Estimates, from a fitted model

ML-estimated band gap [eV]
NaFeBO3 is 3.2
NaSm2TaO6 is 4.5
BeIn2SiP4 is 2.0
In2.76Cu0.24Te3I is 1.1
LiCdPS4 is 3.3
Ca3Ta2O8 is 4.8
Si0.06Ge0.94Te is 0.69
PtC2O4N3H8F2 is 3.4
In0.06Ga0.94N is 3.0
CuF8C4SClO is 3.2
In0.05Ce0.95VO4 is 1.9
LiCsMo2O7 is 3.6
CsPbBr0.49Cl2.51 is 2.8
orthorhombic SrPrLiTe3 [Cmcm, orthorhombic] is 2.0
Si0.83Ge0.17 is 1.0
ZnSe0.02S0.98 is 3.6
EuLiScBrO6 is 2.6
SrHI3O9 is 4.0
Cs2Ni3Te4 is 0.71
AgIn0.9Ga0.1Te2 is 1.0
Mg0.6Zn0.4InGaTe4 is 1.5
Na2CdSiO4 is 4.3
LiGaB14 is 1.9
CuSeS0.15O2.85 is 2.8